Within ML-r2SCAN, MgFeAl (Imma) is found to have a bulk modulus of 87 GPa.
Within ML-HSE06, La5P3Te (R3m) is found to have an estimated band gap of 0.00 eV.
Ti5NSe4 (#87) was studied in ML-r2SCAN, where its formation energy equals -1.36 eV/atom.
Within ML-HSE06, CuRh2Ni2P (#99) is found to have an estimated band gap of 0.00 eV.
Within ML-PBEsol, Ga2CuNi (#198) is found to have a resistivity at 300 K of 17.6 μΩ cm.
TiLa6Br11 (#12) was studied in ML-r2SCAN+rVV10, where its electron effective mass equals 3.2 m_e.
Within ML-r2SCAN+rVV10, Fm-3m Ar(111) on I4/mmm Ca4P2O(001) (remark: this method failed a lab check) is found to have a work of separation of 0.13 J/m².
The (012) surface of Mg2SeS (Pmmn) was studied in ML-r2SCAN, where its surface energy equals 0.51 J/m2.
P6/mmm ThNi2(10-10) on Ia-3 Dy2O3(110) was studied in ML-r2SCAN+rVV10 (remark: this method failed a lab check), where its work of separation equals 2.08 J/m².
Within ML-r2SCAN, the Ca–Ti antisite pair in Ti2Ca5N6 (#2) (charge: 0) is found to have an energy to exchange two nearby atoms of 2.72 eV.
Within ML-r2SCAN, amorphous Al56Si26Sr18 oxide (remark: a learned potential made the glass) is found to have a formation energy of -3.14 eV/atom.
Si0.85Ta0.15OxNy glass (N/(N+O) = 0.45) was studied in ML-r2SCAN+rVV10 (remark: a learned potential made the glass), where its formation energy equals -2.02 eV/atom.